These calculated values have been blurred a little, so none is exact

Calculations on a complex of substitutional W on the In site and a vacancy left by a missing Ga atom at nearest-neighbour separation in crystalline InGaZnO4, with Ga and Zn ordered in rows with approximate HSE06 (remark: W_In–v_Ga(0) can rearrange into a lower defect; W_In–v_Ga can rearrange into a lower defect; W_In(+3) may not be converged; v_Ga can rearrange into a lower defect) yield a binding energy associated with W_In(+3) + v_Ga(-3) → W_In–v_Ga(0) of 2.63 eV. With approximate HSE06, we obtain for Sr in place of one Hf atom next to Y replacing a Hf atom in polar orthorhombic HfO2 a neutral complex dissociation energy of 1.19 eV. Calculations on Si migration by the interstitial mechanism in WS2 (P63/mmc) (bulk 2H, charge 0) with approximate HSE06 yield a rate-limiting migration barrier (within the (0 0 1) plane) of 0.48 eV. Calculations on N on O's site next to a vacancy of Al in alpha-Al2O3 (R-3c) with approximate HSE06 (remark: N_O–v_Al(+2) can rearrange into a lower defect; N_O–v_Al can rearrange into a lower defect; v_Al can rearrange into a lower defect) yield a defect-pair binding energy for N_O(+2) + v_Al(0) → N_O–v_Al(+2) of 5.47 eV.